1. AlZnCo (Pnma, #62), (102) surface plane: ML-r²SCAN work function 4.4 eV
2. Sc7GeS5 (Cmcm), (010) surface: ML-r²SCAN work function 3.5 eV
3. ReRuP (Pnma), (210) surface: ML-r²SCAN work function 4.8 eV
4. AlPdRhMg (F4̄3m, #216), (110) surface plane: ML-r²SCAN work function 4.5 eV